ML-HSE06 + spin-orbit coupling gives GaP/InP, (001) orientation, at the in-plane lattice constant of GaAs (remark: this method failed a lab check) an E_v(first layer) - E_v(second layer) of 0.00 eV. ML-HSE06 + spin-orbit coupling predicts that GaSb0.4375As0.5625/InP0.875As0.125, (110) orientation, at the in-plane lattice constant of InP (remark: this method failed a lab check) has an E_v(first layer) - E_v(second layer) of 0.71 eV. ML-HSE06 + spin-orbit coupling predicts that Al0.375Ga0.625As/In0.375Al0.3125Ga0.3125P on GaAs(001) (remark: this method failed a lab check) has an E_v(first layer) - E_v(second layer) of 0.42 eV. ML-HSE06 + spin-orbit coupling predicts that ZnSe/In0.3125Al0.5Ga0.1875P, (001) orientation, at the in-plane lattice constant of GaAs (remark: this method failed a lab check) has an E_v(first layer) - E_v(second layer) of -0.23 eV.